Machine-learning estimates, not calculations

compound & space group & case & theory & migration barrier [eV] \\
\hline
WSe2 & P63/mmc & Ta migration by the interstitial mechanism, bulk 2H, charge +1 & ML-estimated DFT-r2SCAN & 1.72 \\
zincblende ZnTe & No. 216 & interstitial Ru diffusion, doubly positive & estimated DFT-r2SCAN & 1.13 \\